Surrogate-model predictions for real and hypothetical materials

Task: estimate the ML-hybrid DFT (HSE06) result for the LaN(2 1 0) surface (Fm-3m, No. 225) (from the bulk band edges).
Answer: valence band maximum below the vacuum level 2.95 eV